# Properties predicted by machine learning for known or invented materials

Calculations on InGaO₃(112̄0) (P6₃/mmc) grown on TaNi₂(001) (I4/mmm) with ML-r²SCAN+rVV10 (remark: this method failed a lab check) yield a work of separation of 2.65 J m⁻².
With ML-r²SCAN+rVV10, we obtain for I4/mmm Nd2O2Te(103) on P63/mmc Mg(10-11), fit 4 (remark: this method failed a lab check) a work of separation of 0.98 J m⁻².
Calculations on P21/c Pb2O3(100) on F-43m ZnS(110) with ML-r²SCAN+rVV10 (remark: this method failed a lab check) yield a work of separation of 0.68 J m⁻².
Calculations on Fd-3m TiW(110) [bcc (110)] on P42/mnm MgF2(110) with ML-r²SCAN+rVV10 (remark: this method failed a lab check) yield a work of separation of 0.89 J m⁻².
Calculations on CuAl₂(110) (I4/mcm) grown on RbN₃(112) (I4/mcm) with ML-r²SCAN+rVV10 (remark: this method failed a lab check) yield a work of separation of 0.59 J m⁻².
With ML-r²SCAN+rVV10, we obtain for AlGaAs₂(100) (P4̄m2) [zincblende (110)] grown on GaP(111)B (F4̄3m) (remark: this method failed a lab check) a work of separation of 1.52 J m⁻².
With ML-r²SCAN+rVV10, we obtain for AgInO₂(011̄2) (R3̄m) grown on NbP(001) (I4₁md) (remark: this method failed a lab check) a work of separation of 3.27 J m⁻².
With ML-r²SCAN+rVV10, we obtain for Ta(100) (Im3̄m) grown on TiSi(110) (Pnma) (remark: this method failed a lab check) a work of separation of 3.85 J m⁻².